crystal & symmetry & functional & crystallographic density D$_x$ [g/cm^3] \\
\hline
Ti2RhC & R3m & ML-DFT-r2SCAN & 6.86 \\